Estimates from a network trained on simulations for real and hypothetical materials (not first-principles results).

When the Rb2MnWN4(110) surface in #82 is calculated with ML-r²SCAN, the ΔE_F* (r2SCAN) is -1.93 eV.
When HgZn2Se3 in #9 is calculated with ML-r2SCAN and r2SCAN+rVV10, the ε(0) is 13.0.
When SrMg(100)/ZrSiO4(110) is calculated with ML-r2SCAN+rVV10 with HSE06 band edges (remark: this method failed a lab check), the ΦBn is 1.00 eV.
When the CrAu7Bi(010) surface in #8 is calculated with ML-RPBE, the DFT-RPBE CO adsorption energy is -0.39 eV.
When the (100) surface of CaS in Fm-3m (from the bulk band edges) is calculated with ML-r²SCAN, the valence band maximum below the vacuum level is 5.07 eV.
We ran ML-r2SCAN+rVV10 with HSE06 band edges on P-6m2 WC(10-10) on C2/m HgCdO2(100) (remark: this method failed a lab check) and found that its ΦBn is 0.20 eV.
When BaSr2Th3N6 in I41/amd is calculated with ML-r²SCAN, the G is 61 GPa.
When the Ir(110)/MoSe2 monolayer junction is calculated with ML-r2SCAN+rVV10, the unrelaxed work of separation W_sep is 1.62 J/m^2.
When Ti3ZnCd15Ga6 in #156 is calculated with ML-r²SCAN, the G is 25.1 GPa.
When gold containing dissolved arsenic at 650 kelvin is calculated with ML-r²SCAN, the grain boundary segregation free energy is -0.38 eV.
We ran ML-r2SCAN+rVV10 on C18H18Br2F4N2In in #2 and found that its me* is 8.3 mₑ.
We ran ML-r2SCAN with HSE06 band edges on interstitial B in BeSiB2N4 in Pc (remark: further charges may be stable) and found that its charge-state transition level (+/0) referenced to the VBM is 3.85 eV.
When aluminum containing dissolved vanadium at 800 kelvin is calculated with ML-r²SCAN, the grain boundary segregation free energy is -0.22 eV.
We ran ML-r²SCAN on a film of Ru3La on a-Al2O3 (remark: a learned potential made the glass; this method failed a lab check) and found that its effective workfunction Φ_eff is 3.49 eV.
When P4/mmm K2PtCl4(201) on Pm-3n Nb3Pt(110) is calculated with ML-r2SCAN+rVV10 (remark: this method failed a lab check), the work of interfacial separation is 2.19 J/m^2.
When Ba2LaGa3Se7S in #1 is calculated with ML-r2SCAN+rVV10, the me* is 0.61 mₑ.
When Rb2MgAlH7 in P1 is calculated with ML-r²SCAN, the me* is 0.60 mₑ.
We ran ML-r²SCAN on Ba2GaNbO6 in #194 and found that its ε(0) is 30.9.
We ran ML-r²SCAN on SrPdZn2Sn in #111 and found that its enthalpy of formation is -0.49 eV/atom.
When Co2FeSi(100) on rhombohedral Al2O3(01-12) is calculated with ML-r2SCAN+rVV10 (remark: this method failed a lab check), the work of interfacial separation is 1.91 J/m^2.
We ran ML-r2SCAN+rVV10 on Ga2AsP(112) [zincblende (110)] on Gd3GaO6(110) (remark: this method failed a lab check) and found that its work of interfacial separation is 1.04 J/m^2.
When ThNi in #63 is calculated with ML-PBEsol+SOC, the bulk resistivity at room temperature is 23.5 μΩ cm.
When Zr9Si14BC in #146 is calculated with ML-r²SCAN, the plasma frequency is 2.88 eV.
When Ir substituting for Mg (Ir_Mg) in SrMg4O5 in #12 (at the chemical potential limit most favorable to the defect) is calculated with ML-r2SCAN with HSE06 band edges (remark: further charges may be stable), the formation energy with the Fermi level at midgap is 1.46 eV.
When amorphous Si15As10Te75 is calculated with ML-r2SCAN with HSE06's shift (remark: a learned potential made the glass; this method failed a lab check), the predicted band gap energy by the Tauc method is 0.79 eV.
When Sm3IrPt in #14 is calculated with ML-r²SCAN, the enthalpy of formation is -0.94 eV/atom.
We ran ML-HSE on Ag vacancy in Ag2GaAlTe4 in I-4 (remark: further charges may be stable) and found that its acceptor ionization energy (0/−) is 0.04 eV.
When SrMgInGe2 in #119 is calculated with ML-vdW-DF-cx, the enthalpy of formation is -0.38 eV/atom.
We ran ML-HSE06+SOC on the Ga0.5625In0.4375As/In0.625Al0.125Ga0.25As0.25P0.75 interface grown on GaAs(001) (remark: this method failed a lab check) and found that its hole barrier from In0.4375Ga0.5625As into In0.625Al0.125Ga0.25As0.25P0.75 is 0.46 eV.
We ran ML-r2SCAN, averaged at 300 K, over all directions on Ba2InNpS6 in P21/c and found that its mean hole effective mass mh* is 4.4 mₑ.
We ran ML-HSE on the Lu vacancy (V_Lu) in BaLuCo4O7 in #9 (remark: further charges may be stable) and found that its charge-state transition level (+/0) referenced to the VBM is 0.36 eV.
When MgAu(110)/GdScO3(100) is calculated with ML-r2SCAN+rVV10 with HSE06 band edges (remark: this method failed a lab check; 4f levels left out), the ΦBn is 2.37 eV.